# Machine-learning estimates for materials that may not exist

Calculations on CaS(100) grown on Rb₂TeCl₆(110) with ML-r2SCAN+rVV10 with HSE06 band edges yield a VBO (CaS − Rb₂TeCl₆) of 1.71 eV. Calculations on Ti₄Nb₂Ga₃B₉ [P4mm] with ML-DFT-r2SCAN yield a formation energy from the elements of -0.81 eV atom⁻¹. With ML-r2SCAN+rVV10, we obtain for double-layer PdTeSe (remark: this method failed a lab check) an interlayer separation energy of 0.597 J m⁻². With ML-r2SCAN+rVV10 with HSE06 band edges, we obtain for the Ir(111)/monolayer ZrSe₂ contact (remark: this method failed a lab check) a barrier height Φ_Bn of 0.47 eV. With ML-DFT-r2SCAN, we obtain for a TiTa₃/a-ZrO₂ gate stack (remark: a learned potential made the glass; this method failed a lab check) an effective work function of the metal on the dielectric of 3.86 eV. Calculations on YCu2Ag2BiF12 [Pm] with ML-DFT-HSE06 yield a predicted band-gap energy of 3.68 eV. Calculations on the (331̄) facet of BrClF₂ [Cc] (from the bulk band edges) with ML-r2SCAN+rVV10 yield an ionization potential (IP) of 7.20 eV. With ML-r2SCAN+rVV10, we obtain for BiZn₃ [I4/mmm] a modulus of rigidity of 14.2 GPa. With ML-DFT-r2SCAN, we obtain for Mo with Co in solid solution (800 K) a free energy of solute segregation to grain boundaries of -1.03 eV. Calculations on the (130) surface of Cs2NiP2 [Cmcm] (from the bulk band edges) with ML-DFT-r2SCAN yield an ionization potential (IP) of 1.89 eV. With ML-r2SCAN+rVV10, we obtain for the Sr-terminated SrHfO₃(010)/Sb(0001) interface (remark: this method failed a lab check) a work of separation (WoS) of 0.36 J m⁻². With ML-DFT-r2SCAN, we obtain for Ca₅ZrTi₃Ge₄O₂₂ [C2/c] a hole mass of 5.6 m₀. Calculations on the (010) surface of CuGaS2 [Pna21] (from the bulk band edges) with ML-DFT-HSE06 yield an ionization potential (IP) of 6.02 eV. With ML-DFT-HSE06, we obtain for the (101̄2) facet of Mg₂Hg₄Te₃S₃ [P6₃/mmc] (from the bulk band edges) an ionization potential (IP) of 5.45 eV. With ML-DFT-r2SCAN, we obtain for the (101̄0) facet of CsTa₆S₈ [P6̄] an OH adsorption energy (r2SCAN) of -2.46 eV. Calculations on melt-quenched amorphous HfO₂-doped SiO₂ (3 mol% HfO₂) with ML-r2SCAN+rVV10 (remark: a learned potential made the glass) yield a Young's modulus of 68 GPa. Calculations on the (11-1) surface of Ni4B3 [C2/c] with an ML model of the study of adsorption in HSE06+D4 (starting from r2SCAN's structures) yield a CO adsorption energy (HSE06+D4) of -1.75 eV. Calculations on Sc₂MgGeC [P4/mmm] with ML-DFT-r2SCAN yield a bulk modulus B_0 of 106 GPa. With ML-HSE06 + SOC, we obtain for GaSb/GaAs0.375Sb0.625 on InAs(001) (remark: this method failed a lab check) a CBO (GaAs₀.₃₇₅Sb₀.₆₂₅ − GaSb) of -0.38 eV. Calculations on ordered ScGa₂.₅Al₁.₅ [P4̄m2] with ML-DFT-r2SCAN yield a formation energy from the elements of -0.32 eV atom⁻¹. With ML-DFT-HSE06, we obtain for the (011) surface of Mg3NbP3O [Pnma] (from the bulk band edges) an ionization potential (IP) of 5.10 eV. Calculations on the (103) surface of LaPd2Sb2 [I4/mmm] with ML-DFT (LDA) yield a γ_surf of 0.79 J m⁻². With ML-DFT-HSE06, we obtain for TlSi₂SbS₄ [C222₁] a predicted band-gap energy of 2.38 eV. With ML-r2SCAN+rVV10, we obtain for the CoSb₃(110)/CaO(100) interface (remark: this method failed a lab check) a work of interfacial separation of 0.73 J m⁻².